{"formula": "amorphous SiO2/HfO2 gate stack with 75% Nb–25% In oxide dipole layer", "xc": "ML-DFT-r2SCAN", "remark": "a learned potential made the glass; this method failed a lab check; the HfO2 is largely crystalline", "threshold shift [V]": -0.177}